Machine-learning estimates, not calculations

{"compound": "Zr(0001)/ZnGeO₃(0001) stack", "method": "ML-r²SCAN+rVV10", "remark": "this method failed a lab check: work of separation", "work of interfacial separation [J/m2]": 2.12}
{"compound": "Pm-3m TbHg(110) on Fm-3m Al(111)", "method": "ML-r²SCAN+rVV10", "work of interfacial separation [J/m2]": 1.99}
{"compound": "P21 Te2O5(10-1) on Fdd2 PdF4(100)", "method": "ML-r²SCAN+rVV10", "work of interfacial separation [J/m2]": 0.88}
{"compound": "SrHg(111)/PtSe₂(0001) stack", "method": "ML-r²SCAN+rVV10", "work of interfacial separation [J/m2]": 1.13}
{"compound": "cubic TaN(100)/KBr(100) stack", "method": "ML-r²SCAN+rVV10", "remark": "this method failed a lab check: work of separation", "work of interfacial separation [J/m2]": 0.36}
{"compound": "P63/mmc Cd(10-10) on P-3m1 SrZn2P2(10-11)", "method": "ML-r²SCAN+rVV10", "remark": "this method failed a lab check: work of separation", "work of interfacial separation [J/m2]": 0.69}
{"compound": "Cu₂SiSe₃(010)/SrTiO₃(110) stack", "method": "ML-r²SCAN+rVV10", "work of interfacial separation [J/m2]": 1.33}
{"compound": "BaZnO₂(011̄2)/KZnF₃(110) stack", "method": "ML-r²SCAN+rVV10", "work of interfacial separation [J/m2]": 1.2}
{"compound": "P21/c Pt5Se4(001) on Pm-3n Cr3Si(100)", "method": "ML-r²SCAN+rVV10", "work of interfacial separation [J/m2]": 2.89}
{"compound": "WN(101̄0)/Pd₁₃Te₃(100) stack", "method": "ML-r²SCAN+rVV10", "work of interfacial separation [J/m2]": 1.77}
{"compound": "InSb(111)A/Mg₂Sn(111) stack", "method": "ML-r²SCAN+rVV10", "work of interfacial separation [J/m2]": 0.98}
{"compound": "Nb₅Ge₃(110)/SrMg(110) stack", "method": "ML-r²SCAN+rVV10", "work of interfacial separation [J/m2]": 2.02}
{"compound": "TaN(112̄0) (P6̄m2)/Co₂Si(100) stack", "method": "ML-r²SCAN+rVV10", "work of interfacial separation [J/m2]": 4.23}
{"compound": "Hf(101̄1)/CuPN₂(110) stack", "method": "ML-r²SCAN+rVV10", "remark": "this method failed a lab check: work of separation", "work of interfacial separation [J/m2]": 4.81}
{"compound": "PrH₂(111)/LiI(110) stack", "method": "ML-r²SCAN+rVV10", "remark": "this method failed a lab check: work of separation", "work of interfacial separation [J/m2]": 0.4}
{"compound": "K(110)/MgF₂(110) stack", "method": "ML-r²SCAN+rVV10", "remark": "this method failed a lab check: work of separation", "work of interfacial separation [J/m2]": 0.53}